Surrogate-model predictions

crystal  method  remark  result
rhombohedral InF3(01-12) grown on monoclinic ScAl3N4(010) [wurtzite (11-20)]  estimated r2SCAN+rVV10  -  work of separation (WoS) 2.6 J m-2
hexagonal ZrNi3(10-10) grown on 1T'-MoTe2(001)  estimated r2SCAN+rVV10  -  work of separation (WoS) 1.6 J m-2
fcc Pt(110) grown on tetragonal CuAu(001)  estimated r2SCAN+rVV10  -  work of separation (WoS) 4.1 J m-2
Pnma ZrGe(010) on P6/mmm HfB2(10-11)  estimated r2SCAN+rVV10  -  work of separation (WoS) 3.1 J m-2
Tl(0001) on In2O3(01−12) (corundum structure)  estimated r2SCAN+rVV10  this method failed a lab check: a work of adhesion's change between two substrates  interfacial cleavage energy 0.9 J m-2
hexagonal MgB2(10-11) grown on cubic MgPd(111)  estimated r2SCAN+rVV10  -  work of separation (WoS) 2.5 J m-2
Ce(111) coating on YB6(111)  estimated r2SCAN+rVV10  this method has passed no lab check, and failed one on pairs that react  interfacial cleavage energy 2.5 J m-2
Ce(111) coating on Si2N2O(010)  estimated r2SCAN+rVV10  this method failed its lab check  interfacial cleavage energy 2.7 J m-2
orthorhombic Sr2Ge(100) grown on orthorhombic GdAlO3(110)  estimated r2SCAN+rVV10  -  work of separation (WoS) 1.4 J m-2
Fddd Sc2Te3(001) on P-3m1 BaMg2Bi2(0001)  estimated r2SCAN+rVV10  -  work of separation (WoS) 0.6 J m-2
Pnma PrScO3(101) on P-43m Cu3VSe4(100)  estimated r2SCAN+rVV10  -  work of separation (WoS) 1.2 J m-2
monoclinic ScTaO4(110) grown on tetragonal HfO2(100)  estimated r2SCAN+rVV10  -  work of separation (WoS) 3 J m-2
F-43m YNiSb(110) on Immm RbO(011)  estimated r2SCAN+rVV10  -  work of separation (WoS) 0.7 J m-2
tetragonal TiGa3(001) grown on zircon-type HfSiO4(101)  estimated r2SCAN+rVV10  this method failed a lab check: work of separation  work of separation (WoS) 1.6 J m-2
hexagonal Ta2GaC(0001) grown on tetragonal CuInS2(101)  estimated r2SCAN+rVV10  this method failed a lab check: work of separation  work of separation (WoS) 3.2 J m-2
CsCl-type TmTl(110) grown on trigonal Ta2C(01-11)  estimated r2SCAN+rVV10  -  work of separation (WoS) 2.6 J m-2
I4/mmm MoSi2(001) on Fm-3m Pd(110)  estimated r2SCAN+rVV10  -  work of separation (WoS) 4.7 J m-2
cubic VN(100) grown on orthorhombic Pd7Se4(100)  estimated r2SCAN+rVV10  -  work of separation (WoS) 1.6 J m-2
hexagonal HfB2(11-20) grown on trigonal BaMg2P2(10-11)  estimated r2SCAN+rVV10  this method failed a lab check: work of separation  work of separation (WoS) 1.5 J m-2
Y(0001) coating on Ti-terminated Ti5Si3(0001)  estimated r2SCAN+rVV10  this method has passed no lab check, and failed one on pairs that react  interfacial cleavage energy 2.7 J m-2
cubic CsF(110) grown on cubic CoCr2O4(110)  estimated r2SCAN+rVV10  -  work of separation (WoS) 0.9 J m-2
cubic YZn(110) grown on hexagonal Hf(10-11)  estimated r2SCAN+rVV10  -  work of separation (WoS) 2.8 J m-2
hexagonal Nb2AlC(10-10) grown on orthorhombic Mo2C(101)  estimated r2SCAN+rVV10  -  work of separation (WoS) 3.8 J m-2
trigonal Er2O2Se(0001) grown on orthorhombic Y3TaO7(110)  estimated r2SCAN+rVV10  -  work of separation (WoS) 2.2 J m-2
Mg(0001) coating on NaF(110)  estimated r2SCAN+rVV10  this method failed a lab check: a work of adhesion's change between two substrates  interfacial cleavage energy 0.5 J m-2
P6/mmm ScB2(10-11) on P42/mnm TaO2(100)  estimated r2SCAN+rVV10  -  work of separation (WoS) 1.8 J m-2
Fm-3m HfN(100) on Pm-3m FeNi3(100)  estimated r2SCAN+rVV10  -  work of separation (WoS) 3.4 J m-2
Ca(111) coating on VN(110)  estimated r2SCAN+rVV10  this method has passed no lab check, and failed one on pairs that react  interfacial cleavage energy 2.6 J m-2
tetragonal ZrH2(101) grown on hexagonal Tm(10-10)  estimated r2SCAN+rVV10  -  work of separation (WoS) 2.4 J m-2
tetragonal Sn(110) grown on rhombohedral Bi(01-12)  estimated r2SCAN+rVV10  -  work of separation (WoS) 0.8 J m-2
Immm V3B4(110) on Pa-3 RuTe2(100)  estimated r2SCAN+rVV10  this method failed a lab check: work of separation  work of separation (WoS) 1.7 J m-2
orthorhombic NiGe(011) grown on triclinic HfZrO4(101) [baddeleyite (-101)]  estimated r2SCAN+rVV10  this method failed a lab check: work of separation  work of separation (WoS) 1.3 J m-2